Rough figures, taken from calculations and perturbed at random

{"compound": "SiC", "space_group": "F-43m", "system": "Hf_i diffusion, 3C, charge state +4", "method": "approximate r2SCAN", "energy barrier for three-dimensional migration [eV]": 2.58}